Machine-learning estimates for real and hypothetical materials (not simulated directly):

Q: What does ML-DFT-HSE06 give for amorphous Si59Y23Al18 oxynitride with 31% N (remark: a learned potential made the glass)?
A: The estimated gap with tail states is 4.56 eV.

Q: What does ML-DFT-HSE06 give for glassy SiAlTiON (24.5 at.% Si, 8.8 at.% Al, 3.3 at.% Ti, 52.6 at.% O and 10.8 at.% N) (remark: a learned potential made the glass)?
A: The estimated gap with tail states is 3.57 eV.

Q: What does ML-r2SCAN+D3 give for glassy Se-Sb-S-Ge (28 at.% Sb, 21 at.% S and 15 at.% Ge, balance Se) (remark: a learned potential made the glass)?
A: The estimated gap without tail states is 1.64 eV.

Q: What does ML-DFT-HSE06 give for amorphous Ti59Sc25La16 oxide (remark: a learned potential made the glass)?
A: The estimated gap with tail states is 4.27 eV.